Estimates, from a fitted model

Columns: ML-estimated smallest direct gap [electron volts]; ML-estimated enthalpy of formation [eV/atom]; ML-estimated volume per atom [Å^3]
monoclinic In0.54Bi1.46S3 (C2/m, No. 12) = 1.62 -0.42 24.5
As2Cl4MgPr8S16 = 2.87 -1.9 23.6
Bi2CdSe4 = 0.92 -0.41 27.9
Si0.096Sn0.022Ge0.8644S0.0176 = 0.87 -0.01 22.7
HgK4OSi3 = 1.28 -0.53 28.7
CdIn2P4Si = 2.33 -0.32 23.1
Al4GeC4 (P63mc) = 2.87 -0.15 11.70
CdGdCuS3 = 2.51 -1.3 20.9
BiCl3Co = 2.17 -0.9 25.0
BaN2Ti = 1.85 -1.5 16.19
Al6HgS10 = 3.39 -1.2 20.8
ordered Rb0.5Na0.5SmS2 = 3.73 -2.1 26.1
SrHoAgS3 = 2.88 -1.8 22.8
Ag2O8Sn2Sr3 = 2.99 -2.1 14.68
IrNi2O4 = 0.88 -1.1 10.24
Ag2S7Si3 = 3.46 -0.67 21.6
MnNa2S4Si = 3.29 -1.2 22.3
Au3Bi4Lu3 = 0.40 -0.63 25.2
In6PTe10 = 1.20 -0.34 33.9
Ag2As4O11 = 2.90 -1.2 11.53
cubic Mn2O7Os2 (Fd-3m, No. 227) = 0.36 -1.5 11.22
GaP0.97Bi0.03 = 2.20 -0.49 20.6
K6VCsAs4 = 1.30 -0.60 33.7
HgIn4As4S (R3m) = 0.51 -0.30 27.3
AgMgO4P = 4.34 -2.3 11.63
Br6Cs2S = 2.53 -1.0 33.8
GeS1.7Se0.3 = 3.16 -0.43 25.2
In6Mg3Se18Yb4 = 1.32 -1.2 26.5
MoRe0.01Se1.99 = 1.45 -0.80 20.1
I4Se = 1.24 0.03 40.2
O16Pt3V4 = 1.89 -1.6 12.65
CoCuSe3Tm = 1.06 -1.0 20.8